(011̄2) Ti₂InN surface (R3̄m) by ML-r²SCAN -> surface energy 1.43 J/m2
Cs2OsBr6 (Fm-3m), (331) surface by ML-r2SCAN+rVV10 -> surface energy 0.18 J/m2
(221̄) Cd₂ZnSe₃ surface (Cc) by ML-r2SCAN+rVV10 -> surface energy 0.54 J/m2
YInP3N7 (Pnma), (013) surface by ML-r²SCAN -> surface energy 1.67 J/m2